Rough figures, taken from calculations and perturbed at random

Calculations on H$_{i}$–Li$_{Mg}$ in MgO with approximate HSE06 yield a pair binding energy ((Li$_{Mg}$–H$_{i}$)$^{×}$ from Li$_{Mg}$′ + H$_{i}^{•}$, isolated defects minus complex) of 1.59 eV.